Machine-learning estimates for real and hypothetical materials:

ZrNi3/InAs(001) interface; ML-r2SCAN with HSE06 band edges (remark: this method failed a lab check); n-SBH: -0.43 eV
InRhPS (space group P3m1); ML-r2SCAN+rVV10 (remark: without LO-TO splitting); highest Γ-point phonon frequency: 381 cm-1
Ga12Se88 glass; ML-r2SCAN+rVV10 (remark: a learned potential made the glass); Young's modulus (Y): 15.3 GPa
BAcO2Te (space group Cm); ML-DFT (r2SCAN); r2SCAN high-frequency relative permittivity: 4.79
53P2O5-47La2O3 glass (mol%); ML-r2SCAN+rVV10 (remark: a learned potential made the glass); gravimetric density: 4.55 g cm⁻³
Be/InAlAs2(110) interface; ML-DFT (r2SCAN); specific interfacial energy: 1.70 J m⁻²
orthorhombic KNi2CoO6 (space group Pmma), 300 K; ML-r2SCAN+U; lattice contribution to thermal conductivity in the isotopically pure limit: 35 W/m-K
hexagonal LaSbSiO6 (space group P6322); ML-hybrid DFT (HSE06); high-frequency dielectric constant: 3.42
junction between InAlP (62.5% In) and InAlAs (56.25% In) on GaAs(001); ML-HSE06+SOC (remark: this method failed a lab check); VBO (In0.625Al0.375P − In0.5625Al0.4375As): -0.57 eV
hexagonal CsYSc4Zr2N8(0001) surface (space group P63/mmc), from the bulk band edges; ML-hybrid DFT (HSE06); ionisation energy: 1.72 eV
Fm-3m SrSe(100) on P42/mnm GeO2(100); ML-r2SCAN+rVV10 with HSE06 band edges; VBO (SrSe − GeO2): 3.44 eV
rhombohedral bismuth (space group R-3m), isolated Zn impurity; ML-r2SCAN+rVV10; solution energy E_sol (elemental solute reference): 0.89 eV
triclinic InNICl3 (space group P-1); ML-r2SCAN+U+rVV10; electron effective mass m*: 2.59 m_0
AgAsS2O8 (space group R-3), at 300 K; ML-DFT (r2SCAN); lattice contribution to thermal conductivity in the isotopically pure limit: 0.97 W/m-K
orthorhombic Sr4PbBi3(013) surface (space group Pmma); ML-r2SCAN+rVV10; surface energy: 0.61 J m⁻²
orthorhombic BaSc4O7 (space group Pmn21); ML-DFT (r2SCAN); hole eff. mass: 4.7 m_0
junction between PbHfO3 and Ba0.5Pb0.5SnO3 on BaSnO3(001); an ML model of a dielectric-dependent hybrid+SOC (remark: this method failed a lab check); VBO (PbHfO3 − Ba0.5Pb0.5SnO3): 0.84 eV
monoclinic Ho5O6N (space group C2/m); ML-hybrid DFT (HSE06) (remark: 4f levels left out); predicted energy band gap: 3.80 eV
87.5SiO2-4.2B2O3-8.3ZrO2 glass (mol%); ML-DFT (r2SCAN) (remark: a learned potential made the glass); εs: 4.28
YIr2/AlGaN2(000-1) interface; ML-DFT (r2SCAN); specific interfacial energy: 1.29 J m⁻²
tetragonal Ta2W3(103) surface (space group I4/mmm); ML-r2SCAN+rVV10; work function φ: 4.46 eV
amorphous SiO2/HfO2 with an oxide layer of 75% W and 25% Mg; ML-DFT (r2SCAN) (remark: a learned potential made the glass; this method failed a lab check; the HfO2 is largely crystalline); Vt shift: -0.194 V
CuPd(110) on ScN(001) (rock salt structure); ML-r2SCAN+rVV10 with HSE06 band edges; n-SBH: 0.07 eV
cubic ScNi7 (space group Fm-3m); ML-DFT-PBEsol; ρ(300 K): 9.7 μΩ-cm